## CuMgPdO4 (space group Imma, no. 74), at 300 K
ML-r2SCAN+U results
median v_g of heat-carrying phonons: 3.33 km s⁻¹

## ordered Y2Te2.5Se0.5 (space group C2/m, no. 12), at 300 K
ML-r2SCAN+rVV10 results
median v_g of heat-carrying phonons: 1.67 km s⁻¹

## ZnCdHg2S4 (space group C222, no. 21), at 300 K
ML-r2SCAN+rVV10 results
median v_g of heat-carrying phonons: 1.38 km s⁻¹

## YCdGa2As5 (space group Pna21, no. 33), at 300 K
ML-r2SCAN+rVV10 results
median v_g of heat-carrying phonons: 2.06 km s⁻¹

## copper(II) sulfate (CuSO4) (space group P21/m, no. 11), at 300 K
ML-r²SCAN results
median v_g of heat-carrying phonons: 2.34 km s⁻¹

## TaVO4 (space group Pmn21, no. 31), at 300 K
ML-r2SCAN+U results
median v_g of heat-carrying phonons: 3.06 km s⁻¹

## Zr3PdSe2O13 (space group C2/c, no. 15), at 300 K
ML-r²SCAN results
median v_g of heat-carrying phonons: 2.98 km s⁻¹

## Ti7GeO16 (space group P-1), at 300 K
ML-r²SCAN results
median v_g of heat-carrying phonons: 3.99 km s⁻¹

## Mg2Hg3Au5N5 (space group Ibam), at 300 K
ML-r²SCAN results
median v_g of heat-carrying phonons: 1.41 km s⁻¹

## LuScO3 (space group R-3), at 300 K
ML-r²SCAN results
median v_g of heat-carrying phonons: 3.14 km s⁻¹

## CaMgZnO3 (space group P63/m, no. 176), at 300 K
ML-r²SCAN results
median v_g of heat-carrying phonons: 3.32 km s⁻¹

## FrCuZrSe3 (space group Cmcm, no. 63), at 300 K
ML-r2SCAN+rVV10 results
median v_g of heat-carrying phonons: 1.84 km s⁻¹